Estimates for ideal, clean interfaces

| compound | functional | remark | work of separation [J/m²] |
|---|---|---|---|
| tetragonal Cu2HgSiTe4(110) on top of tetragonal SrS2(112) | estimated r2SCAN+rVV10 | - | 0.8 |
| TaN(10-11) [P-6m2] on top of TiSi2-type RuAl2(001) | estimated r2SCAN+rVV10 | this method failed a lab check: work of separation | 4 |
| L12 Ni3Si(111) on top of fcc Pt(111) | estimated r2SCAN+rVV10 | - | 4.2 |
| fcc Au(110) on top of orthorhombic TcP3(100) | estimated r2SCAN+rVV10 | this method failed a lab check: work of separation | 1.9 |
| bcc Li(100) on top of orthorhombic K2S3(010) | estimated r2SCAN+rVV10 | this method failed a lab check: work of separation | 1.7 |
| tetragonal MnAl(001) on top of cubic Si(100) | estimated r2SCAN+rVV10 | this method failed a lab check: work of separation | 3.9 |
| monoclinic CoGe(100) on top of hexagonal Li3P(0001) | estimated r2SCAN+rVV10 | this method failed a lab check: work of separation | 1.4 |
| rutile RuO2(110) on top of cubic CdTe(110) | estimated r2SCAN+rVV10 | this method failed a lab check: work of separation | 1 |
| Fm-3m Ir(100) on Pm-3m RbCaF3(110) | estimated r2SCAN+rVV10 | this method failed a lab check: work of separation | 0.7 |
| orthorhombic Ba2ZnAs2(110) on top of orthorhombic ZnGeN2(100) | estimated r2SCAN+rVV10 | - | 1 |
| hexagonal AlN(0001)B on top of cubic ZrO2(111) | estimated r2SCAN+rVV10 | - | 3.1 |
| R32 Ni3S2(10-11) on Fddd Ag2SeO4(011) | estimated r2SCAN+rVV10 | this method failed a lab check: work of separation | 1 |
| orthorhombic Cr3C2(001) on top of trigonal Co2AlSi2(0001) | estimated r2SCAN+rVV10 | - | 3.9 |
| orthorhombic CaAg(010) on top of zircon-type CaCrO4(100) | estimated r2SCAN+rVV10 | this method failed a lab check: work of separation | 1.8 |
| tetragonal W2B(101) on top of orthorhombic PdGe(101) | estimated r2SCAN+rVV10 | - | 3.6 |
| fcc Pt(100) on top of monoclinic As2Te3(100) | estimated r2SCAN+rVV10 | this method failed a lab check: work of separation | 2.8 |
| cubic LaRh2(110) on top of tetragonal Hf5Te4(100) | estimated r2SCAN+rVV10 | - | 2 |
| Pb(111)/tugarinovite-structured MoO2(−101) interface | estimated r2SCAN+rVV10 | this method has passed no lab check, and failed one on pairs that react | 0.6 |
| Fm-3m La(111) on I41md TaAs(101) | estimated r2SCAN+rVV10 | - | 3.1 |
| α-BaCu2S2(101) on top of trigonal AgScSe2(10-10) | estimated r2SCAN+rVV10 | - | 1.6 |
| tetragonal FeNi(101) on top of orthorhombic CoAsS(100) | estimated r2SCAN+rVV10 | this method failed a lab check: work of separation | 2.4 |
| cubic BaS(100) on top of trigonal SnSe2(0001) | estimated r2SCAN+rVV10 | - | 0.4 |
| I41/amd YPO4(110) on Fddd Ag2SO4(001) | estimated r2SCAN+rVV10 | - | 1 |
| Ru(0001) on CoSi2(110) (fluorite structure) | estimated r2SCAN+rVV10 | this method has passed no lab check, and failed one on pairs that react | 4.6 |
| orthorhombic Fe3Al2Si4(010) on top of cubic Sc3InN(110) | estimated r2SCAN+rVV10 | - | 2.8 |
| cubic LaH2(110) on top of hexagonal Ti2GaC(0001) | estimated r2SCAN+rVV10 | - | 1.9 |
| rhombohedral Bi(0001) on top of trigonal Hf2N2S(0001) | estimated r2SCAN+rVV10 | this method failed a lab check: work of separation | 0.4 |
| Pm-3m LaPb3(110) on I4/mcm Mo5Si3(110) | estimated r2SCAN+rVV10 | - | 2.3 |
| F-43m VFeSb(100) on P4/nmm SnO(001) | estimated r2SCAN+rVV10 | - | 1.1 |
| B2 YAg(100) on top of zircon-type CaCrO4(101) | estimated r2SCAN+rVV10 | this method failed a lab check: work of separation | 3.7 |
| R-3m PtTe(0001) on R-3c InF3(0001) | estimated r2SCAN+rVV10 | this method failed a lab check: work of separation | 0.2 |
| Fd-3m ZnAl2O4(100) on Fm-3m CaS(100) | estimated r2SCAN+rVV10 | - | 1.5 |